Neural-network predictions for real and hypothetical materials

ML-r2SCAN gives Cu2MnSe4 (No. 74) an electronic density of states N(EF) with SO coupling of 0.50 per eV per atom.